Compound, Functional, Remark, Formation energy [eV/atom]
non-crystalline Si6As19Te10S65 (at.%), ML-r2SCAN+D3, a learned potential made the glass, -0.10
non-crystalline (SiO2)0.54(Y2O3)0.234(Al2O3)0.226, ML-DFT-r2SCAN, a learned potential made the glass, -3.28
non-crystalline Mg0.52Si0.39Ta0.09O0.98N0.36, ML-DFT-r2SCAN, a learned potential made the glass, -2.39
non-crystalline As26Te50Se24 (at.%), ML-r2SCAN+D3, a learned potential made the glass, 0.08
non-crystalline (SiO2)0.588(Ta2O5)0.176(MgO)0.235, ML-DFT-r2SCAN, a learned potential made the glass, -2.93
amorphous Sb70S30, ML-r2SCAN+D3, a learned potential made the glass, -0.05
non-crystalline Ge25Si17As36Se22 (at.%), ML-r2SCAN+D3, a learned potential made the glass, -0.04
amorphous Si51Sc35Y9Al5 oxide, ML-DFT-r2SCAN, a learned potential made the glass, -3.26
amorphous As96Ti4 oxynitride with 12% N, ML-DFT-r2SCAN, a learned potential made the glass, -1.66
non-crystalline Si0.88La0.06Al0.06O1.56N0.25, ML-DFT-r2SCAN, a learned potential made the glass, -2.66
non-crystalline (SiO2)0.585(SrO)0.351(Y2O3)0.064, ML-DFT-r2SCAN, a learned potential made the glass, -3.20
non-crystalline La0.71Si0.29O1.34N0.2, ML-DFT-r2SCAN, a learned potential made the glass, -3.18